Within an ML model of a dielectric-dependent hybrid with spin–orbit coupling, a PbGe₀.₇₅Zr₀.₂₅O₃/Na₀.₅K₀.₅SbO₃ heterostructure, strained to KTaO₃ (001) (remark: this method failed a lab check) is found to have a valence band offset (first layer relative to the second layer) of 1.21 eV. GaAs(100) contacted by Ti₃Ir was studied in ML-r2SCAN, where its specific interface energy γi equals 0.12 J/m^2.